ML-r²SCAN predicts that amorphous Hf54F46 at 2.102 g/cm³ (remark: a learned potential made the glass) has an ε<sub>s</sub> of 17.1. ML-r²SCAN gives SiO<sub>2</sub>–La<sub>2</sub>O<sub>3</sub>–GeO<sub>2</sub> glass (64.9 mol% SiO<sub>2</sub>, 29.9 mol% La<sub>2</sub>O<sub>3</sub>, 5.2 mol% GeO<sub>2</sub>) (remark: a learned potential made the glass) an ε<sub>s</sub> of 13.1. ML-r²SCAN gives amorphous Sn55P26In19 oxide (remark: a learned potential made the glass) an ε<sub>s</sub> of 11.7. ML-r²SCAN predicts that Sn<sub>20</sub>Ag<sub>13</sub>B<sub>35</sub>Se<sub>32</sub> glass (at.%) (remark: a learned potential made the glass) has an ε<sub>s</sub> of 21.7. ML-r²SCAN gives amorphous Si38Al26C21Hf15 oxynitride with 9% N (remark: a learned potential made the glass) an ε<sub>s</sub> of 6.83. ML-r²SCAN predicts that amorphous Ta81Si15Ga4 oxide (remark: a learned potential made the glass) has an ε<sub>s</sub> of 14.8. ML-r²SCAN gives Ge<sub>33</sub>Sb<sub>7</sub>Te<sub>44</sub>S<sub>16</sub> glass (at.%) (remark: a learned potential made the glass) an ε<sub>s</sub> of 24.9. ML-r²SCAN predicts that Na<sub>26</sub>Sb<sub>17</sub>Te<sub>17</sub>Se<sub>40</sub> glass (at.%) (remark: a learned potential made the glass) has an ε<sub>s</sub> of 21.2. ML-r²SCAN gives Al<sub>2</sub>O<sub>3</sub>–SiO<sub>2</sub>–ZrO<sub>2</sub>–SrO glass (38.9 mol% Al<sub>2</sub>O<sub>3</sub>, 38.9 mol% SiO<sub>2</sub>, 13.9 mol% ZrO<sub>2</sub>, 8.3 mol% SrO) (remark: a learned potential made the glass) an ε<sub>s</sub> of 8.2. ML-r²SCAN gives amorphous Al50Y47Ti3 oxide (remark: a learned potential made the glass) an ε<sub>s</sub> of 13.8. ML-r²SCAN predicts that Si<sub>0.7</sub>Al<sub>0.3</sub>O<sub>0.89</sub>N<sub>0.64</sub> glass (remark: a learned potential made the glass) has an ε<sub>s</sub> of 7.08. ML-r²SCAN gives amorphous Nb64Ca21Y15 oxide (remark: a learned potential made the glass) an ε<sub>s</sub> of 20.1. ML-r²SCAN gives amorphous Al56Y25Sr19 oxide (remark: a learned potential made the glass) an ε<sub>s</sub> of 11.6. ML-r²SCAN predicts that amorphous Al76Sr16Si8 oxide (remark: a learned potential made the glass) has an ε<sub>s</sub> of 8.6. ML-r²SCAN gives La<sub>2</sub>O<sub>3</sub>–SiO<sub>2</sub> glass (34.2 mol% La<sub>2</sub>O<sub>3</sub>, 65.8 mol% SiO<sub>2</sub>) (remark: a learned potential made the glass) an ε<sub>s</sub> of 14.3. ML-r²SCAN gives Pb<sub>35</sub>As<sub>32</sub>Te<sub>33</sub> glass (at.%) (remark: a learned potential made the glass) an ε<sub>s</sub> of 32.3. ML-r²SCAN predicts that Ga<sub>2</sub>O<sub>3</sub>–ZnO glass (88.7 mol% Ga<sub>2</sub>O<sub>3</sub>, 11.3 mol% ZnO) (remark: a learned potential made the glass) has an ε<sub>s</sub> of 11.3. ML-r²SCAN gives Ta<sub>2</sub>O<sub>5</sub>–Nb<sub>2</sub>O<sub>5</sub>–La<sub>2</sub>O<sub>3</sub>–TiO<sub>2</sub> glass (75.5 mol% Ta<sub>2</sub>O<sub>5</sub>, 7.5 mol% Nb<sub>2</sub>O<sub>5</sub>, 5.7 mol% La<sub>2</sub>O<sub>3</sub>, 11.3 mol% TiO<sub>2</sub>) (remark: a learned potential made the glass) an ε<sub>s</sub> of 20.1. ML-r²SCAN gives amorphous Zr60Si25Co15 oxide (remark: a learned potential made the glass) an ε<sub>s</sub> of 15.8. ML-r²SCAN gives amorphous La40Zr39Si21 oxide (remark: a learned potential made the glass) an ε<sub>s</sub> of 19.7. ML-r²SCAN predicts that Si<sub>23</sub>As<sub>33</sub>Sb<sub>15</sub>Te<sub>29</sub> glass (at.%) (remark: a learned potential made the glass) has an ε<sub>s</sub> of 19.1. ML-r²SCAN predicts that Ge<sub>17</sub>Si<sub>15</sub>Te<sub>68</sub> glass (at.%) (remark: a learned potential made the glass) has an ε<sub>s</sub> of 17.6. ML-r²SCAN gives In<sub>2</sub>O<sub>3</sub>–GeO<sub>2</sub>–SnO<sub>2</sub>–SiO<sub>2</sub> glass (20.5 mol% In<sub>2</sub>O<sub>3</sub>, 36.1 mol% GeO<sub>2</sub>, 31.3 mol% SnO<sub>2</sub>, 12 mol% SiO<sub>2</sub>) (remark: a learned potential made the glass) an ε<sub>s</sub> of 11.9. ML-r²SCAN gives SiO<sub>2</sub>–Al<sub>2</sub>O<sub>3</sub>–P<sub>2</sub>O<sub>5</sub> glass (88.9 mol% SiO<sub>2</sub>, 5.6 mol% Al<sub>2</sub>O<sub>3</sub>, 5.6 mol% P<sub>2</sub>O<sub>5</sub>) (remark: a learned potential made the glass) an ε<sub>s</sub> of 4.00.